## amorphous Ge0.39Te0.48S0.13
ML-r²SCAN+D3 results
remark: a learned potential made the glass
energy of formation (E_form): 0.00 eV per atom

## Bi5O(PO4)3 (P21/m, No. 11)
ML-r²SCAN results
E_form: -1.85 eV per atom

## ZnGa2ZrN4 (Pc, No. 7), temperature: 300
ML-r²SCAN results
r2SCAN-BTE orientationally averaged lattice thermal conductivity at 300 K in the isotopically pure limit: 33 W m-1 K-1

## amorphous Zr41Hf36Y14B9 oxynitride with 50% N
ML-r²SCAN+rVV10 results
remark: a learned potential made the glass
formation energy relative to the pure elements: -2.61 eV per atom

## CaHfTi4NbN7 (I-4, No. 82)
ML-r²SCAN results
B_0: 254 GPa

## kesterite Ag2ZnSiS4, vacancy on the Ag sublattice
ML-r²SCAN with HSE06 band edges results
remark: further charges may be stable
(0/-) level relative to the valence band maximum: 0.18 eV

## Nb3V2Te7 (Pbcm, No. 57)
ML-r²SCAN results
mean linear CTE at 300 K: 10.8 ppm/°C

## bilayer TaOF3
ML-r²SCAN+rVV10 results
remark: this method failed a lab check
reversible work of separation per unit interface area: 0.387 J m⁻²